Surrogate-model predictions

{"formula": "cubic VTc(111) on a tetragonal Cr5B3(112) substrate", "xc": "estimated r2SCAN+rVV10", "W_sep [J/m^2]": 5.28}
{"formula": "ruthenium diboride (210) (ruthenium diboride type) with a platinum(001) overlayer", "xc": "estimated r2SCAN+rVV10", "remark": "this method has passed no lab check, and failed one on pairs that react", "W_sep [J/m^2]": 4.39}
{"formula": "R-3m HgIn(11-20) on P63/mmc MnAs(10-10)", "xc": "estimated r2SCAN+rVV10", "W_sep [J/m^2]": 1.16}
{"formula": "cubic ScPd3(100) on a hexagonal erbium(10-10) substrate", "xc": "estimated r2SCAN+rVV10", "W_sep [J/m^2]": 3.88}
{"formula": "P-3m1 Sc2C(10-10) on Pnma LaInO3(100)", "xc": "estimated r2SCAN+rVV10", "remark": "this method failed a lab check: work of separation", "W_sep [J/m^2]": 2.57}
{"formula": "hexagonal manganese antimonide (10-10) on a tetragonal trinickel phosphide (100) substrate", "xc": "estimated r2SCAN+rVV10", "W_sep [J/m^2]": 2.31}
{"formula": "Ce(111) on C(110) (diamond structure)", "xc": "estimated r2SCAN+rVV10", "remark": "this method failed its lab check", "W_sep [J/m^2]": 4.46}
{"formula": "hexagonal molybdenum phosphide (0001) on an orthorhombic chrome carbide (101) substrate", "xc": "estimated r2SCAN+rVV10", "W_sep [J/m^2]": 5.06}
{"formula": "cubic Mo3Ga(111) on a trigonal hafnium ditelluride (0001) substrate", "xc": "estimated r2SCAN+rVV10", "W_sep [J/m^2]": 1.76}
{"formula": "trigonal silver subfluoride (01-11) on a cubic ruthenium diselenide (100) substrate", "xc": "estimated r2SCAN+rVV10", "remark": "this method failed a lab check: work of separation", "W_sep [J/m^2]": 1.04}
{"formula": "orthorhombic Cu2SnTe3(010) on an orthorhombic gallium(111) substrate", "xc": "estimated r2SCAN+rVV10", "W_sep [J/m^2]": 0.85}
{"formula": "cubic copper(111) on a rhombohedral rubidium iodate (11-20) substrate", "xc": "estimated r2SCAN+rVV10", "remark": "this method failed a lab check: work of separation", "W_sep [J/m^2]": 0.79}